{"compound": "amorphous Y oxynitride with 54% N", "method": "ML-r²SCAN with HSE06's shift", "remark": "a learned potential made the glass; this method failed a lab check", "predicted Tauc band gap [eV]": 2.8}
{"compound": "a-Si25.3Ba5.5Mg5.1Y3.6O48.4N12.1", "method": "ML-r²SCAN with HSE06's shift", "remark": "a learned potential made the glass; this method failed a lab check", "predicted Tauc band gap [eV]": 5.3}
{"compound": "a-Te26.7Ge6.7O66.7", "method": "ML-r²SCAN with HSE06's shift", "remark": "a learned potential made the glass; this method failed a lab check", "predicted Tauc band gap [eV]": 3.7}
{"compound": "a-Al34.4La5.6O60", "method": "ML-r²SCAN with HSE06's shift", "remark": "a learned potential made the glass; this method failed a lab check", "predicted Tauc band gap [eV]": 6.3}
{"compound": "a-Ta19.4Y10Ga2.9O67.7", "method": "ML-r²SCAN with HSE06's shift", "remark": "a learned potential made the glass; this method failed a lab check", "predicted Tauc band gap [eV]": 4.9}
{"compound": "amorphous Nb40Zr32Al28 oxynitride with 15% N", "method": "ML-r²SCAN with HSE06's shift", "remark": "a learned potential made the glass; this method failed a lab check", "predicted Tauc band gap [eV]": 3.7}
{"compound": "amorphous Zr83Y17 oxide", "method": "ML-r²SCAN with HSE06's shift", "remark": "a learned potential made the glass; this method failed a lab check", "predicted Tauc band gap [eV]": 5.1}
{"compound": "a-Zr20.3Mg19.5O60.2", "method": "ML-r²SCAN with HSE06's shift", "remark": "a learned potential made the glass; this method failed a lab check", "predicted Tauc band gap [eV]": 5.3}
{"compound": "a-GeTeSe (atomic ratio Ge:Te:Se = 42:18:40)", "method": "ML-r²SCAN with HSE06's shift", "remark": "a learned potential made the glass; this method failed a lab check", "predicted Tauc band gap [eV]": 0.8}
{"compound": "a-Al26.1Si8.1B4.2O61.6", "method": "ML-r²SCAN with HSE06's shift", "remark": "a learned potential made the glass; this method failed a lab check", "predicted Tauc band gap [eV]": 6.1}
{"compound": "a-Ga30.98Bi6.27Nb1.18Ta0.78O60.78", "method": "ML-r²SCAN with HSE06's shift", "remark": "a learned potential made the glass; this method failed a lab check", "predicted Tauc band gap [eV]": 3.9}
{"compound": "amorphous Ca35Hf34Co31 oxide", "method": "ML-r²SCAN with HSE06's shift", "remark": "a learned potential made the glass; this method failed a lab check", "predicted Tauc band gap [eV]": 4.3}
{"compound": "amorphous W53As47 oxide", "method": "ML-r²SCAN with HSE06's shift", "remark": "a learned potential made the glass; this method failed a lab check", "predicted Tauc band gap [eV]": 4.0}
{"compound": "amorphous Zr61Y23Al16 oxide", "method": "ML-r²SCAN with HSE06's shift", "remark": "a learned potential made the glass; this method failed a lab check", "predicted Tauc band gap [eV]": 5.3}
{"compound": "a-AlInAsSb (atomic ratio Al:In:As:Sb = 34:17:30:19)", "method": "ML-r²SCAN with HSE06's shift", "remark": "a learned potential made the glass; this method failed a lab check", "predicted Tauc band gap [eV]": 1.2}
{"compound": "a-GeTeSe (atomic ratio Ge:Te:Se = 41:53:6)", "method": "ML-r²SCAN with HSE06's shift", "remark": "a learned potential made the glass; this method failed a lab check", "predicted Tauc band gap [eV]": 0.4}